TaB on top of Si(001), with interfacial Sb was studied in ML-r2SCAN with HSE06 band edges (remark: this method failed a lab check), where its electron barrier equals 0.38 eV.

Within ML-r2SCAN with HSE06 band edges, IrO2 on top of AlGaN2(10-10) (remark: this method failed a lab check) is found to have an electron barrier of 2.44 eV.

Within ML-r2SCAN with HSE06 band edges, Pd3P on AlGaN2(000-1) (remark: this method failed a lab check) is found to have an electron barrier of 2.58 eV.

Ti2Pd on top of Si(111) was studied in ML-r2SCAN with HSE06 band edges (remark: this method failed a lab check), where its electron barrier equals 0.31 eV.

TiAl2 on top of AlN(000-1) was studied in ML-r2SCAN with HSE06 band edges (remark: this method failed a lab check), where its electron barrier equals 1.66 eV.

ZrOs on top of GaAs(001) was studied in ML-r2SCAN with HSE06 band edges (remark: this method failed a lab check), where its electron barrier equals 0.45 eV.

YB12 on top of O-terminated diamond(001) was studied in ML-r2SCAN with HSE06 band edges (remark: this method failed a lab check), where its electron barrier equals 3.30 eV.

Within ML-r2SCAN with HSE06 band edges, Ta2AlC on top of Si(001) (remark: this method failed a lab check) is found to have an electron barrier of 0.27 eV.

LaRu2 on top of β-Ga2O3(-201) was studied in ML-r2SCAN with HSE06 band edges (remark: this method failed a lab check), where its electron barrier equals -0.14 eV.

Ti3Pt5 on top of AlP(001) was studied in ML-r2SCAN with HSE06 band edges (remark: this method failed a lab check), where its electron barrier equals 0.72 eV.

Within ML-r2SCAN with HSE06 band edges, ScP on α-Ga2O3(0001) (remark: this method failed a lab check) is found to have an electron barrier of 0.36 eV.

Tb on top of AlGaN2(000-1) was studied in ML-r2SCAN with HSE06 band edges (remark: this method failed a lab check; 4f levels left out), where its electron barrier equals 1.63 eV.

Within ML-r2SCAN with HSE06 band edges, TaRu on top of 3C-SiC(110) (remark: this method failed a lab check) is found to have an electron barrier of 0.61 eV.

MgPd on top of Si(001) was studied in ML-r2SCAN with HSE06 band edges (remark: this method failed a lab check), where its electron barrier equals 0.51 eV.

YS on top of Ga2AsP(001) was studied in ML-r2SCAN with HSE06 band edges (remark: this method failed a lab check), where its electron barrier equals 1.23 eV.

Within ML-r2SCAN with HSE06 band edges, Ni2Si on top of Ga2AsSb(110) (remark: this method failed a lab check) is found to have an electron barrier of 0.04 eV.

Within ML-r2SCAN with HSE06 band edges, VB2 on top of CdSe(000-1) (remark: this method failed a lab check) is found to have an electron barrier of -0.01 eV.

Nb3Pb on top of c-BN(110) was studied in ML-r2SCAN with HSE06 band edges (remark: this method failed a lab check), where its electron barrier equals 3.03 eV.

AuGa2 on Ge(001) was studied in ML-r2SCAN with HSE06 band edges (remark: this method failed a lab check), where its electron barrier equals 0.68 eV.

Within ML-r2SCAN with HSE06 band edges, Zr on InAlP2(110) (remark: this method failed a lab check) is found to have an electron barrier of 0.98 eV.

ZrB12 on top of Si(111) was studied in ML-r2SCAN with HSE06 band edges (remark: this method failed a lab check), where its electron barrier equals 0.41 eV.

Within ML-r2SCAN with HSE06 band edges, HfPd3 on top of Si(110) (remark: this method failed a lab check) is found to have an electron barrier of 0.55 eV.

ZrC on top of AlGaN2(000-1) was studied in ML-r2SCAN with HSE06 band edges (remark: this method failed a lab check), where its electron barrier equals 1.11 eV.

TiIr on top of BP(001) was studied in ML-r2SCAN with HSE06 band edges (remark: this method failed a lab check), where its electron barrier equals 1.00 eV.